Surrogate-model predictions

formula & functional & remark & result \\
\hline
orthorhombic Ti$_{3}$B$_{4}$(001)/orthorhombic HfSi(001) interface & ML-predicted r2SCAN+rVV10 & - & work per unit area to separate the interface into two free surfaces 3.13 J/m^2 \\
cubic YH$_{2}$(111)/orthorhombic Ca$_{3}$VN$_{3}$(010) interface & ML-predicted r2SCAN+rVV10 & this method failed a lab check: work of separation & work per unit area to separate the interface into two free surfaces 0.92 J/m^2 \\
delafossite PtCoO$_{2}$(0001)/orthorhombic Nb$_{2}$C(100) interface & ML-predicted r2SCAN+rVV10 & - & work per unit area to separate the interface into two free surfaces 5.38 J/m^2 \\
Pt$_{3}$Sn(111)/MgCO$_{3}$(10−14) & ML-predicted r2SCAN+rVV10 & this method failed a lab check: a work of adhesion's change between two substrates & reversible work per unit area to separate the interface into two free surfaces 0.5 J/m^2 \\
cubic ZrB$_{12}$(111)/rhombohedral Bi(01-15) interface & ML-predicted r2SCAN+rVV10 & - & work per unit area to separate the interface into two free surfaces 1.58 J/m^2 \\
TiSi$_{2}$(021) (Cmcm)/cubic ScS(100) interface & ML-predicted r2SCAN+rVV10 & - & work per unit area to separate the interface into two free surfaces 1.44 J/m^2 \\
cubic V$_{3}$Si(100)/tetragonal WSi$_{2}$(001) interface & ML-predicted r2SCAN+rVV10 & - & work per unit area to separate the interface into two free surfaces 4.44 J/m^2 \\
L21 Co$_{2}$FeAl(100)/mullite-type Bi$_{2}$Al$_{4}$O$_{9}$(001) interface & ML-predicted r2SCAN+rVV10 & this method failed a lab check: work of separation & work per unit area to separate the interface into two free surfaces 0.99 J/m^2 \\
orthorhombic TiSi(001)/trigonal Hf$_{2}$N$_{2}$S(0001) interface & ML-predicted r2SCAN+rVV10 & this method failed a lab check: work of separation & work per unit area to separate the interface into two free surfaces 2.34 J/m^2 \\
cubic AuZn(100)/β-Ta$_{2}$N(0001) interface & ML-predicted r2SCAN+rVV10 & - & work per unit area to separate the interface into two free surfaces 3.77 J/m^2 \\
K(110)/HfGeO$_{4}$(112) & ML-predicted r2SCAN+rVV10 & this method failed a lab check: a work of adhesion's change between two substrates & reversible work per unit area to separate the interface into two free surfaces 1.37 J/m^2 \\
A15 Nb$_{3}$Au(100)/orthorhombic Ru$_{4}$Si$_{3}$(001) interface & ML-predicted r2SCAN+rVV10 & - & work per unit area to separate the interface into two free surfaces 4.58 J/m^2 \\
trigonal Ho$_{2}$O$_{2}$Se(0001)/orthorhombic BaPdS$_{2}$(010) interface & ML-predicted r2SCAN+rVV10 & - & work per unit area to separate the interface into two free surfaces 0.48 J/m^2 \\
rhombohedral RbTmO$_{2}$(10-11)/trigonal SrMg$_{2}$Sb$_{2}$(0001) interface & ML-predicted r2SCAN+rVV10 & - & work per unit area to separate the interface into two free surfaces 0.65 J/m^2 \\
I-42m V3S(110) on P-3m1 CaCd2Sb2(0001) & ML-predicted r2SCAN+rVV10 & this method failed a lab check: work of separation & work per unit area to separate the interface into two free surfaces 1.35 J/m^2 \\
cubic RuAl(110)/cubic HfN(100) interface & ML-predicted r2SCAN+rVV10 & - & work per unit area to separate the interface into two free surfaces 3.18 J/m^2 \\